compound  space group  functional  ΔE_F* (r2SCAN) [eV]
AlZr₄S₈(0001) surface  R3̄m  ML-r²SCAN  -1.80